Surrogate-model predictions

## Gd2BiO2(101) deposited on Li2Se(111)
estimated r2SCAN+rVV10 results
remark: this method failed a lab check: work of separation
work of separation: 0.6 J/m²

## CrSi2(10-10) deposited on Ca4P2O(001)
estimated r2SCAN+rVV10 results
work of separation: 1.61 J/m²

## Sb(0001)/LiCl(001)
estimated r2SCAN+rVV10 results
remark: this method failed a lab check: a work of adhesion's change between two substrates
work of separation: 0.23 J/m²

## P63/mmc AuSn(0001) on Pna21 CdP2(100)
estimated r2SCAN+rVV10 results
remark: this method failed a lab check: work of separation
work of separation: 1.21 J/m²

## Amm2 KNbO3(010) on Fm-3m Mg2Sn(110)
estimated r2SCAN+rVV10 results
work of separation: 1.44 J/m²

## tetragonal YSi2(001) deposited on LiBr(100)
estimated r2SCAN+rVV10 results
remark: this method failed a lab check: work of separation
work of separation: 0.39 J/m²

## Al(111) deposited on RbLuSe2(0001)
estimated r2SCAN+rVV10 results
remark: this method failed a lab check: work of separation
work of separation: 0.28 J/m²

## Nb(110) deposited on Gd2BiO2(103)
estimated r2SCAN+rVV10 results
work of separation: 2.62 J/m²

## VNi3(101) deposited on Nb3B2(110)
estimated r2SCAN+rVV10 results
work of separation: 5.39 J/m²

## tetragonal HfO2(101) deposited on LaSeF(0001)
estimated r2SCAN+rVV10 results
work of separation: 1.21 J/m²

## Fm-3m TaC(100) on P4/mmm PdHg(101)
estimated r2SCAN+rVV10 results
work of separation: 2.01 J/m²

## GdTaO4(001) deposited on SrH2(100)
estimated r2SCAN+rVV10 results
work of separation: 1.4 J/m²

## Pbcn V2C(111) on F-43m TiPtGe(110)
estimated r2SCAN+rVV10 results
remark: this method failed a lab check: work of separation
work of separation: 3.8 J/m²

## TiN(100) deposited on B6As(10-11)
estimated r2SCAN+rVV10 results
remark: this method failed a lab check: work of separation
work of separation: 1.48 J/m²

## CaAg(010) deposited on Hf(0001)
estimated r2SCAN+rVV10 results
work of separation: 1.92 J/m²

## Ta3B2(100) deposited on Ca(111)
estimated r2SCAN+rVV10 results
work of separation: 2.28 J/m²

## FeAs2(010) deposited on InF3(01-12)
estimated r2SCAN+rVV10 results
work of separation: 0.98 J/m²

## ZrNi3(10-10) deposited on Cu3Sn(001)
estimated r2SCAN+rVV10 results
work of separation: 3.52 J/m²

## WC(11-20) deposited on tetragonal MoO2(101)
estimated r2SCAN+rVV10 results
work of separation: 3.99 J/m²

## Pt(111) deposited on BaCu2Se2(001)
estimated r2SCAN+rVV10 results
remark: this method failed a lab check: work of separation
work of separation: 2.35 J/m²

## I-42d MgSiAs2(101) on Cmc21 BaZnF4(010)
estimated r2SCAN+rVV10 results
work of separation: 0.63 J/m²

## R-3m PdCoO2(0001) on P63mc MgTe(11-20)
estimated r2SCAN+rVV10 results
remark: this method failed a lab check: work of separation
work of separation: 2.1 J/m²

## P63mc CdSe(11-20) on R-3m RbErO2(10-14)
estimated r2SCAN+rVV10 results
work of separation: 0.62 J/m²

## HgIn(10-14) deposited on CsAu(100)
estimated r2SCAN+rVV10 results
remark: this method failed a lab check: work of separation
work of separation: 1.08 J/m²